{"compound": "CaLaAgS₃(111) surface", "space_group": "Pnma", "method": "ML-r²SCAN", "surface energy [J/m2]": 0.64}
{"compound": "Nb", "space_group": "Im-3m", "system": "dilute Pt solute", "method": "ML-r²SCAN", "heat of solution from its element [eV]": -1.91}
{"compound": "BaTm₂Se₄", "space_group": "Pnma", "system": "at 300 K", "method": "ML-r2SCAN+rVV10", "isotopically pure lattice thermal conductivity [W/(m K)]": 2.80}
{"compound": "Mg₁₅Ti₂O₁₄NF₄", "space_group": "Pm", "method": "ML-r²SCAN", "shear modulus [GPa]": 104}
{"compound": "Ca₅Ga₃", "space_group": "I4/mcm", "method": "ML-r²SCAN", "plasma frequency [eV]": 2.28}
{"compound": "GaAsP (P fraction 0.4375)/In₀.₃₇₅Al₀.₃₁₂₅Ga₀.₃₁₂₅Sb heterostructure on GaSb(001)", "method": "ML-HSE06+SOC", "remark": "this method failed a lab check", "electron barrier from the first layer into the second [eV]": 0.81}
{"compound": "Zr₂SnN₄", "space_group": "Imma", "system": "neutral N monovacancy, N-rich", "method": "ML-r²SCAN", "formation energy [eV]": 1.99}
{"compound": "As₂Se₅(010) surface", "space_group": "P2₁/c", "method": "ML-RPBE", "adsorption energy of O by RPBE [eV]": 1.61}
{"compound": "Ga2CrTeO8", "space_group": "Cmmm", "method": "ML-r2SCAN and HSE06", "static dielectric constant": 19.1}
{"compound": "CoZr₃S₆", "space_group": "Pc", "method": "ML-HSE06, on the structure from r2SCAN+rVV10", "electronic permittivity in HSE06": 13.2}
{"compound": "largely disordered LaW on amorphous HfO2", "method": "ML-r²SCAN", "remark": "a learned potential made the glass", "unrelaxed work of separation [J/m²]": 3.49}
{"compound": "MgZr2Rh5B2", "space_group": "I4/mmm", "method": "ML-r²SCAN", "plasma frequency [eV]": 3.28}